Surrogate-model predictions

According to ML-HSE06, a complex of a missing O atom and a Li interstitial in ferroelectric orthorhombic HfO2 (remark: shallow levels aren't counted) has a position of the 0/-1 level above the VBM of 4.96 eV.